ML estimates for materials that may not exist (not simulated directly).

Task: estimate the ML-r2SCAN+rVV10 with HSE06 band edges result for a cubic cesium fluoride (100)/tetragonal bismuth oxyselenide (103) stack.
Answer: valence band step from the substrate to the film -3.12 eV

Q: What does ML-r2SCAN+rVV10 give for Fm-3m Au(100) on I4/mmm ZrH2(101) (remark: this method failed a lab check)?
A: The interfacial work of separation is 2.55 J m⁻².

Task: estimate the ML-r2SCAN+rVV10 result for orthorhombic La5NiSb2 (Pbam).
Answer: modulus of rigidity 25.5 GPa

Q: What does ML-r²SCAN give for a film of molybdenum on a-HfSiO4 (remark: a learned potential made the glass; this method failed a lab check)?
A: The metal gate effective work function is 4.15 eV.

Task: estimate the ML-r2SCAN+rVV10 result for monoclinic Ba10Hg5S6Br4Cl6O4 (C2/m).
Answer: estimated E_gap 2.76 eV

Task: estimate the ML model of a learned potential result for amorphous Se43S27Si20Ga10.
Answer: specific mass 2.99 g/cm^3

Task: estimate the ML-optB86b-vdW result for monoclinic SbZn(OH)Te2·5H2O (Cm).
Answer: E_f -0.87 eV per atom

Q: What does ML-r2SCAN with HSE06 band edges give for a Nb_{Zr} center in triclinic Ra6SrZr(BO3)6 (P-1) (Δμ at the growth limit of lowest defect ΔHf) (remark: further charges may be stable)?
A: The defect formation energy at mid-gap is 0.28 eV.

Task: estimate the ML-r²SCAN result for largely disordered LuZn on amorphous Al2O3 with 2 O/nm² between them (remark: a learned potential made the glass).
Answer: W_sep (unrelaxed) 3.87 J m⁻²

Q: What does ML-r2SCAN with hybrid band edges give for amorphous Sr0.8Ti0.2O1.2 on Ge (remark: a learned potential made the glass; this method failed a lab check)?
A: The electron tunneling barrier is 2.25 eV.

Task: estimate the ML-HSE result for hexagonal GaCuS2 (P-6m2).
Answer: estimated E_gap 1.12 eV

Task: estimate the ML-r²SCAN result for the (0 1 0) surface plane of orthorhombic CsBa2Pd3 (Cmcm).
Answer: workfunction 1.68 eV

Task: estimate the ML-r²SCAN result for monoclinic Pr4PS3H3 (Cm).
Answer: electron effective mass 0.56 mₑ

Q: What does ML-r2SCAN+rVV10 with HSE06 band edges give for a rhombohedral diyttrium carbide (0001) contact to rhombohedral RbLaS2(10-14), fit 2 (remark: this method failed a lab check)?
A: The n-SBH is 0.22 eV.

Task: estimate the ML-r2SCAN+rVV10 with HSE06 band edges result for the ruthenium(0001)/single-layer phosphorene junction (remark: this method failed a lab check).
Answer: n-SBH 0.51 eV

Task: estimate the ML-r2SCAN with HSE06's shift result for amorphous Si68La19B13 oxynitride with 42% N (remark: a learned potential made the glass; this method failed a lab check).
Answer: estimated Tauc gap energy ET 4.87 eV